nickel indium sulfide [Fddd, #70], antisite In on the S sublattice (In_S) by ML-DD-RSH-CAM (remark: further charges may be stable) → (-1/0) defect level above the top of the valence band 2.3 eV
YBiO2S [P3m1, #156] by ML-hybrid DFT (HSE06) → estimated bandgap energy 3.1 eV
Ac2La4Nd3YSc2O18 [P21, #4] by ML-DFT (r2SCAN) → static relative permittivity 29
CaAgAs(0001) (P-62m) on PrNbO4(22-1) (C2/c) by ML-r2SCAN+rVV10 with HSE06 band edges (remark: 4f levels left out) → VBO (CaAgAs relative to PrNbO4) 4.9 eV
Nb3W [Fm-3m, #225], paired Nb-on-W and W-on-Nb antisites, charge: 0 by ML-DFT (r2SCAN) → close anti-site pair energy -0.1 eV
Sr5Ge3/ZnO(000-1) interface by ML-DFT (r2SCAN) → interfacial energy γ -1.6 J/m2
Ti2GaN [P63/mmc, #194] by ML-r2SCAN+rVV10 → elastic shear modulus 126 GPa
Ag2MgGd4S8 [R-3m, #166] by ML-DFT (r2SCAN) (remark: without LO-TO splitting) → highest-frequency Γ mode without LO–TO splitting 330 1/cm